Machine-learning estimates, not calculations

According to estimated HSE06, substitutional In on the Hf sublattice paired with Se in place of one O atom in polar orthorhombic HfO2 (space group Pca21) has a neutral binding energy of 1.55 eV.